According to ML-HSE06, AlGeTaO6 (space group No. 60) has an electronic part of the relative permittivity (ε_el) of 4.15.
At the ML-HSE06 level, GaHfF6 (gallium hafnium fluoride) (space group No. 139) shows an electronic part of the relative permittivity (ε_el) of 2.06.
According to ML-r2SCAN0, SrMoO4 (strontium molybdenum oxide) (space group No. 88) has an electronic part of the relative permittivity (ε_el) of 3.19.
At the ML-HSE06 level, Sr3CdNb2O9 (strontium cadmium niobium oxide) (space group No. 164) shows an electronic part of the relative permittivity (ε_el) of 4.19.
At the ML-HSE06 level, AsH8C9S5N (space group No. 2) shows an electronic part of the relative permittivity (ε_el) of 3.67.
At the ML-r2SCAN level, La2Ti2GeO9 (space group No. 12) shows an electronic part of the relative permittivity (ε_el) of 4.78.
At the ML-HSE06 level, La2CdZnTi2O9 (space group No. 14) shows an electronic part of the relative permittivity (ε_el) of 4.86.
According to ML-r2SCAN, AlZn2InO5 (aluminum zinc indium oxide) (space group No. 5) has a r2SCAN high-frequency relative permittivity of 3.76.